At the ML-r²SCAN level, Sr in the Ag matrix (T = 650 K) shows a free energy of segregation to grain boundaries of -0.89 eV.
At the ML-r²SCAN level, Be in the Ta matrix (T = 450 K) shows a free energy of segregation to grain boundaries of -1.76 eV.
According to ML-r²SCAN, Sc in the Ni matrix (T = 800 K) has a free energy of segregation to grain boundaries of -0.91 eV.
At the ML-r²SCAN level, Nb in the Ni matrix (T = 800 K) shows a free energy of segregation to grain boundaries of -0.60 eV.
At the ML-r²SCAN level, Mg in Ag at 800 K shows a free energy of segregation to grain boundaries of -0.13 eV.
At the ML-r²SCAN level, Hg in Ni at 500 K shows a free energy of segregation to grain boundaries of -0.81 eV.
At the ML-r²SCAN level, Pd in Au at 600 K shows a free energy of segregation to grain boundaries of -0.06 eV.
At the ML-r²SCAN level, Te in Al at 550 K shows a free energy of segregation to grain boundaries of -1.09 eV.
According to ML-r²SCAN, Cd in the Al matrix (T = 550 K) has a free energy of segregation to grain boundaries of -0.38 eV.
At the ML-r²SCAN level, Ba in the W matrix (T = 550 K) shows a free energy of segregation to grain boundaries of -3.08 eV.
At the ML-r²SCAN level, Rh in the Mo matrix (T = 550 K) shows a free energy of segregation to grain boundaries of -1.26 eV.
According to ML-r²SCAN, P in the Al matrix (T = 450 K) has a free energy of segregation to grain boundaries of -0.61 eV.
At the ML-r²SCAN level, Mg in Cu at 800 K shows a free energy of segregation to grain boundaries of -0.45 eV.
At the ML-r²SCAN level, O in the Cu matrix (T = 700 K) shows a free energy of segregation to grain boundaries of -0.82 eV.
According to ML-r²SCAN, La in Al at 850 K has a free energy of segregation to grain boundaries of -1.79 eV.
According to ML-r²SCAN, Li in Ti at 650 K has a free energy of segregation to grain boundaries of -0.16 eV.
At the ML-r²SCAN level, Na in Ag at 550 K shows a free energy of segregation to grain boundaries of -0.26 eV.
According to ML-r²SCAN, F in Pt at 700 K has a free energy of segregation to grain boundaries of -0.61 eV.
According to ML-r²SCAN, Re in the Al matrix (T = 650 K) has a free energy of segregation to grain boundaries of -0.29 eV.
According to ML-r²SCAN, Mn in the Ti matrix (T = 800 K) has a free energy of segregation to grain boundaries of -0.17 eV.
At the ML-r²SCAN level, O in the Pt matrix (T = 550 K) shows a free energy of segregation to grain boundaries of -0.53 eV.
At the ML-r²SCAN level, Cr in the Au matrix (T = 550 K) shows a free energy of segregation to grain boundaries of -0.10 eV.
At the ML-r²SCAN level, P in Al at 850 K shows a free energy of segregation to grain boundaries of -0.56 eV.
According to ML-r²SCAN, Bi in the Ti matrix (T = 550 K) has a free energy of segregation to grain boundaries of -0.39 eV.
At the ML-r²SCAN level, Ca in Cu at 500 K shows a free energy of segregation to grain boundaries of -1.39 eV.
According to ML-r²SCAN, Ti in the Cu matrix (T = 800 K) has a free energy of segregation to grain boundaries of -0.42 eV.
According to ML-r²SCAN, Co in the Pd matrix (T = 600 K) has a free energy of segregation to grain boundaries of -0.17 eV.
According to ML-r²SCAN, Zn in the Co matrix (T = 750 K) has a free energy of segregation to grain boundaries of -0.16 eV.
According to ML-r²SCAN, F in Pt at 900 K has a free energy of segregation to grain boundaries of -0.57 eV.
According to ML-r²SCAN, Tl in the Cu matrix (T = 900 K) has a free energy of segregation to grain boundaries of -0.72 eV.
At the ML-r²SCAN level, As in Al at 550 K shows a free energy of segregation to grain boundaries of -0.49 eV.
According to ML-r²SCAN, F in the Co matrix (T = 650 K) has a free energy of segregation to grain boundaries of -1.28 eV.